Surrogate-model predictions

crystal  space group  system  functional  remark  result
monoclinic HfO2  -  Hf on the O sublattice in the first coordination shell of the Zr-on-Hf substitution  ML-predicted HSE06  shallow levels aren't counted  transition level above valence band (+1/0) 3.83 eV
α-Al2O3  -  substitutional W on the Al site immediately neighbouring Ge occupying one Al site  estimated HSE06  -  binding energy evaluated at the valence band's top -1.42 eV
4H-SiC  -  Cl atom occupying a C site beside Al in place of one Si atom  estimated HSE06  -  reaction energy gain for Al_Si(-1) + Cl_C(0) → Al_Si–Cl_C(-1) 0.91 eV
silicon  -  interstitial Si next to P substituting for Si  surrogate HSE06  -  binding energy in the neutral charge state 1.24 eV
BeO  P63mc  Ga on Be moving with a neighbouring V_Be in the -1 charge state, wurtzite  surrogate r2SCAN  -  migration enthalpy 2.02 eV
wurtzite GaN  P63mc  Ge_Ga-O_i complex  ML-HSE06  shallow levels aren't counted  transition level for +1/-1 relative to the VBM 2.19 eV
β-Si3N4  P63/m  P on Si's site next to Sn on Si's site  estimated HSE06  -  equilibrium binding energy at the valence band's top 0.14 eV
zinc-blende ZnTe  -  nearest-neighbour pair of an interstitial H atom and a single Cl atom replacing Te  ML-HSE06  -  association energy for Cl_Te(+1) + H_i(-1) → Cl_Te–H_i(0) 1.1 eV
2H-WSe2  P63/mmc  Mg_W-F_i pair  ML-estimated HSE06  -  binding energy (positive if they attract) (Mg_W(-1) + F_i(-1) → Mg_W–F_i(-2)) 0.2 eV
HfSiO4  I41/amd  Se in place of one O atom beside substitutional P on the Si sublattice  surrogate HSE06  -  energy gain upon P_Si(-3) + Se_O(0) → P_Si–Se_O(-3) 1.54 eV
wurtzite AlN  -  Ni on Al's site next to interstitial Cl  ML-predicted HSE06  -  binding energy (positive if they attract) (between neutral defects) 3.12 eV
bixbyite In2O3  -  Mn replacing an In atom next to a Cr interstitial  ML-HSE06  -  binding energy (positive if they attract) (Mn_In(0) + Cr_i(+2) → Mn_In–Cr_i(+2)) 0.65 eV
GaAs  -  interstitial W, q = 0, zinc-blende  ML-r2SCAN  -  rate-limiting migration barrier 1.24 eV
rutile TiO2  -  C_Ti-Ga_Ti complex  estimated HSE06  -  complex binding energy, C_Ti(+2) + Ga_Ti(+1) → C_Ti–Ga_Ti(+3) 0.72 eV
α-quartz SiO2  -  nearest-neighbor pair of a Na atom occupying a Si site and Ga replacing a Si atom  ML-predicted HSE06  -  binding energy (positive if they attract) (Ga_Si(-1) + Na_Si(+1) → Ga_Si–Na_Si(0)) 1.95 eV
monoclinic ZrO2  -  W occupying one Zr site adjacent to one Ba atom in place of a host Zr atom  surrogate HSE06  shallow levels aren't counted  transition level above valence band (0/-1) 3.44 eV
beta-Ga2O3  C2/m  Si substituting for O next to a Li atom at an interstitial site  surrogate HSE06  -  energy released by the reaction Si_O(-2) + Li_i(+1) → Si_O–Li_i(-1) 1.19 eV
hexagonal La2O3  P-3m1  Si_La substitution paired with Si in place of one La atom  estimated HSE06  -  binding energy (positive if they attract) (Si_La(-1) + Si_La(-1) → Si_La–Si_La(-2)) 0.65 eV
wurtzite ZnO  -  substitutional Ga on the Zn site and an extra N atom between lattice sites side by side  ML-HSE06  shallow levels aren't counted  thermodynamic charge transition level (+1/0) from the valence band 1.06 eV
Sc2O3  -  La interstitial, q = +3, bixbyite  ML-estimated r2SCAN  -  migration barrier 2.22 eV
AlAs  F-43m  -1 state of N(As) diffusing via V(As), zinc-blende  surrogate HSE06  -  migration energy 2.65 eV
HfZrO4  Pc  substitutional Mg on the Hf sublattice next to Mn on the Zr site, an ordered alloy  estimated HSE06  shallow levels aren't counted  ε(-3/-4) referenced to the valence band edge 3.19 eV
bixbyite Y2O3  -  complex of a Be atom occupying an Y site and a F_O substitution  ML-predicted HSE06  -  binding energy associated with Be_Y(+1) + F_O(+1) → Be_Y–F_O(+2) 0.5 eV